# Neural-network predictions for real and hypothetical materials (not calculations)

When C2/m Nb2Se(001) on Fm-3m Na2Se(111) is calculated with ML-r2SCAN+rVV10 (remark: this method failed a lab check), the interface separation energy is 0.51 J/m².
When fcc Pd (111) grown on cubic C (110), coincidence cell 2 is calculated with ML-r2SCAN+rVV10 (remark: this method failed a lab check), the interface separation energy is 4.51 J/m².
We ran ML-r2SCAN+rVV10 on tetragonal Ti5Se4 (110) grown on rhombohedral AlF3 (01-12) (remark: this method failed a lab check) and found that its interface separation energy is 0.48 J/m².
When hexagonal WN (0001) grown on half-Heusler DyNiSb (110) is calculated with ML-r2SCAN+rVV10 (remark: this method failed a lab check), the interface separation energy is 3.85 J/m².
When hexagonal YCu5 (0001) grown on α-SnWO4 (010) is calculated with ML-r2SCAN+rVV10 (remark: this method failed a lab check), the interface separation energy is 1.40 J/m².
When cubic InSb (111)A grown on orthorhombic BiInO3 (010) is calculated with ML-r2SCAN+rVV10 (remark: this method failed a lab check), the interface separation energy is 1.03 J/m².
When P63mc InN(10-10) on P63/mmc Zn(0001) is calculated with ML-r2SCAN+rVV10 (remark: this method failed a lab check), the interface separation energy is 1.62 J/m².
When bcc Mo (110) grown on tetragonal PbTiO3 (100) is calculated with ML-r2SCAN+rVV10 (remark: this method failed a lab check), the interface separation energy is 2.20 J/m².
We ran ML-r2SCAN+rVV10 on cubic TiN (100) grown on orthorhombic KNbO3 (100) (remark: this method failed a lab check) and found that its interface separation energy is 0.60 J/m².
When cubic ScN (100) grown on ferroelectric orthorhombic ZrO2 (210) is calculated with ML-r2SCAN+rVV10 (remark: this method failed a lab check), the interface separation energy is 1.51 J/m².
When tetragonal TaAs (001) grown on rhombohedral RbLaO2 (0001), coincidence cell 3 is calculated with ML-r2SCAN+rVV10 (remark: this method failed a lab check), the interface separation energy is 0.36 J/m².
We ran ML-r2SCAN+rVV10 on P63/mmc Mo2GaC(0001) on R-3m Sb2Te2Se(0001) (remark: this method failed a lab check) and found that its interface separation energy is 2.15 J/m².
When P3221 SiO2(10-10) on Fm-3m Cu(111) is calculated with ML-r2SCAN+rVV10 (remark: this method failed a lab check), the interface separation energy is 2.30 J/m².
When hexagonal WN (10-12) grown on marcasite-type CuSe2 (010) is calculated with ML-r2SCAN+rVV10 (remark: this method failed a lab check), the interface separation energy is 3.56 J/m².
When monoclinic ScTaO4 (110) grown on orthorhombic FeAl3Si2 (001) is calculated with ML-r2SCAN+rVV10 (remark: this method failed a lab check), the interface separation energy is 1.59 J/m².
When trigonal Ti6O (0001) grown on bcc Ta (110) is calculated with ML-r2SCAN+rVV10 (remark: this method failed a lab check), the interface separation energy is 4.90 J/m².
We ran ML-r2SCAN+rVV10 on L10 MnPt (110) grown on tetragonal BaCu2O2 (101) (remark: this method failed a lab check) and found that its interface separation energy is 1.61 J/m².
We ran ML-r2SCAN+rVV10 on Fm-3m PrN(100) on Fm-3m AgBr(100) (remark: this method failed a lab check) and found that its interface separation energy is 0.98 J/m².
We ran ML-r2SCAN+rVV10 on I4/mcm FeSn2(110) on R-3c Ga2O3(01-12) (remark: this method failed a lab check) and found that its interface separation energy is 1.21 J/m².
When orthorhombic Pd3B (010) grown on monoclinic Ta2O5 (100) is calculated with ML-r2SCAN+rVV10 (remark: this method failed a lab check), the interface separation energy is 1.11 J/m².
We ran ML-r2SCAN+rVV10 on orthorhombic antiperovskite Sr3SiO (100) grown on orthorhombic PtF4 (110) (remark: this method failed a lab check) and found that its interface separation energy is 4.31 J/m².
We ran ML-r2SCAN+rVV10 on Fm-3m NaI(110) on P4/nmm BaZrN2(001) (remark: this method failed a lab check) and found that its interface separation energy is 0.42 J/m².
We ran ML-r2SCAN+rVV10 on hexagonal WB2 (0001) grown on rhombohedral Bi2Te3 (0001) (remark: this method failed a lab check) and found that its interface separation energy is 2.17 J/m².
We ran ML-r2SCAN+rVV10 on P63/mmc WSe2(0001) on P4/nmm SnO(001) (remark: this method failed a lab check) and found that its interface separation energy is 0.27 J/m².